ML-HSE06 predicts that Zn31SnO16S16 (C2, #5) has a predicted band gap E_g of 1.42 eV. ML-r2SCAN+rVV10 predicts that amorphous Ge23Ag9Sb3Te65 (remark: a learned potential made the glass) has a mass density of 5.88 g/cc. ML-HSE06+SOC predicts that the Ge/SiGe (62.5% Ge) interface, strained to GaAs (001) (remark: this method failed a lab check) has a ΔE_c (second layer relative to the first layer) of -0.14 eV. ML-r2SCAN+rVV10 gives monolayer MoSSe (S side down) on RhTe2 a work per unit area to rigidly separate the interface of 0.32 J m⁻². ML-r2SCAN gives Ba2Cr2GaPd2O12 (C2/c, #15) an average electron effective mass of 11.6 m0. ML-r2SCAN+rVV10 gives Ba4Bi (I4/mmm, #139) a modulus of rigidity (G) of 8.9 GPa. ML-r2SCAN+rVV10 predicts that melt-quenched amorphous Zr27.3Si6O66.7 (remark: a learned potential made the glass) has an elastic modulus of 125 GPa. ML-r2SCAN gives Zr4SbAs2P (P-6m2, #187) an intraband plasma frequency of 2.66 eV.